Estimated by a model fitted to DFT

Task: estimate the surrogate r2SCAN result for P_i with charge +1 in GeO2 (space group P42/mnm) (rutile).
Answer: hopping barrier for long-range diffusion 1.67 eV